# ML estimates for real and hypothetical materials (not calculations)

Within ML-r2SCAN meta-GGA, NiRh3Al4 (P4/mmm, tetragonal) is found to have a K_0 of 204 GPa.
Ag4SbAs4Pd13 (C2/m) was studied in ML-r2SCAN meta-GGA, where its K_0 equals 136 GPa.